# Surrogate-model predictions for possibly hypothetical materials (not simulated directly)

## amorphous Si32.7W2.8O45.8N18.7
ML-r2SCAN+rVV10 results
remark: a learned potential made the glass
formation energy: -2.26 eV/atom

## amorphous In-Na-Sn-O (cation ratio In:Na:Sn = 60:21:19)
ML-r2SCAN+rVV10 results
remark: a learned potential made the glass
formation energy: -1.80 eV/atom

## amorphous Si19.8Bi11.8Al3.4La3O52.1N9.9
ML-r2SCAN+rVV10 results
remark: a learned potential made the glass
formation energy: -2.35 eV/atom

## amorphous Zn-Ga-Hf-O (cation ratio Zn:Ga:Hf = 74:16:10)
ML-r2SCAN+rVV10 results
remark: a learned potential made the glass
formation energy: -1.93 eV/atom

## amorphous Ga-S (48 at.% S, balance Ga)
ML-r2SCAN+rVV10 results
remark: a learned potential made the glass
formation energy: -0.61 eV/atom

## amorphous Hf-Nb-O (cation ratio Hf:Nb = 52:48)
ML-r2SCAN+rVV10 results
remark: a learned potential made the glass
formation energy: -3.28 eV/atom

## amorphous Te-Ta-Ga-Se (28 at.% Ta, 22 at.% Ga and 19 at.% Se, balance Te)
ML-r2SCAN+rVV10 results
remark: a learned potential made the glass
formation energy: -0.37 eV/atom

## amorphous Li75Ti25 oxide
ML-r2SCAN+rVV10 results
remark: a learned potential made the glass
formation energy: -2.68 eV/atom

## amorphous Sn-Zn-Si-O (cation ratio Sn:Zn:Si = 81:10:9)
ML-r2SCAN+rVV10 results
remark: a learned potential made the glass
formation energy: -1.82 eV/atom

## amorphous Hf70Zr18Ti12 oxide
ML-r2SCAN+rVV10 results
remark: a learned potential made the glass
formation energy: -3.67 eV/atom

## amorphous N69H31 at 2.080 g/cm³
ML-r2SCAN+rVV10 results
remark: a learned potential made the glass
formation energy: -0.01 eV/atom

## amorphous Ge20Sb22Te39Se19
ML-r2SCAN+rVV10 results
remark: a learned potential made the glass
formation energy: -0.03 eV/atom

## amorphous Zr69Ta24Hf7 oxide
ML-r2SCAN+rVV10 results
remark: a learned potential made the glass
formation energy: -3.51 eV/atom

## amorphous Ti52Ta27Nb21 oxide
ML-r2SCAN+rVV10 results
remark: a learned potential made the glass
formation energy: -3.11 eV/atom

## amorphous B42Si42Al16 oxynitride with 22% N
ML-r2SCAN+rVV10 results
remark: a learned potential made the glass
formation energy: -2.36 eV/atom

## amorphous Ga-Sn-In-Zn-O (cation ratio Ga:Sn:In:Zn = 40:34:22:4)
ML-r2SCAN+rVV10 results
remark: a learned potential made the glass
formation energy: -1.84 eV/atom

## amorphous Si36.6Mg2.8O30.3N30.3
ML-r2SCAN+rVV10 results
remark: a learned potential made the glass
formation energy: -1.91 eV/atom

## amorphous Ti-Al-Ge-O (cation ratio Ti:Al:Ge = 60:34:6)
ML-r2SCAN+rVV10 results
remark: a learned potential made the glass
formation energy: -3.17 eV/atom

## amorphous Bi22.7Hf18.6O33.4N25.2
ML-r2SCAN+rVV10 results
remark: a learned potential made the glass
formation energy: -1.86 eV/atom

## amorphous W66Fe30Bi4
ML-DFT-r2SCAN results
remark: a learned potential made the glass
formation energy: 0.43 eV/atom

## amorphous Bi-Zr-La-O (cation ratio Bi:Zr:La = 66:17:17)
ML-r2SCAN+rVV10 results
remark: a learned potential made the glass
formation energy: -2.16 eV/atom

## amorphous Si31.1Ge3.8O55.3N9.8
ML-r2SCAN+rVV10 results
remark: a learned potential made the glass
formation energy: -2.49 eV/atom

## amorphous Al-Sc-Si-W-O (cation ratio Al:Sc:Si:W = 59:23:10:8)
ML-r2SCAN+rVV10 results
remark: a learned potential made the glass
formation energy: -3.21 eV/atom

## amorphous Si35Ca1.5O47.6N15.9
ML-r2SCAN+rVV10 results
remark: a learned potential made the glass
formation energy: -2.41 eV/atom